Machine-learning estimates for real and hypothetical materials (not simulated directly):

rhombohedral CuV$_{3}$(SbO$_{4}$)$_{6}$ [No. 146] by ML-r2SCAN => separation of the two highest valence bands in the VBM spin channel 0.00 eV
monoclinic Mn$_{3}$O(SeO$_{3}$)$_{3}$ [No. 12] by ML-r2SCAN+U => elastic constant C$_{66}$ 24 GPa